Learned estimates of DFT results for possibly hypothetical materials (not simulated directly).

Formula	Space group	Functional	Ideal solar cell efficiency for a 0.5 μm thick absorber with direct absorption only [%]
CuI2	C2/m	ML-r2SCAN+rVV10 shifted to the HSE06 gap	28
FrRb2Au3As2 (francium rubidium gold arsenide)	R-3m	ML-r2SCAN+rVV10 shifted to the HSE06 gap	23
Sr3ZnHf4O12 (strontium zinc hafnium oxide)	Pm	ML-r2SCAN shifted to the HSE06 gap	0
NaTl2PuI6 (sodium thallium plutonium iodide)	R3	ML-r2SCAN+U+rVV10 shifted to the HSE06 gap	1